{"compound": "triclinic CoV₂O₆", "space_group": "P1̄", "method": "ML-r2SCAN+U", "effective mass of a hole (m*h) [m0]": 5.4}
{"compound": "monoclinic K₂LaUTe₄", "space_group": "P2/m", "system": "(111̄) surface plane", "method": "ML-r2SCAN+rVV10", "ionization energy [eV]": 3.48}
{"compound": "monoclinic C₁₂H₁₀CoKN₁₀", "space_group": "C2/c", "method": "ML-r2SCAN+rVV10", "electron effective mass m* [m0]": 21.8}
{"compound": "amorphous Nb49Mg37Si14 oxide", "method": "ML-r2SCAN with HSE06's shift", "remark": "a learned potential made the glass; this method failed a lab check", "predicted band gap energy by the Tauc method [eV]": 4.46}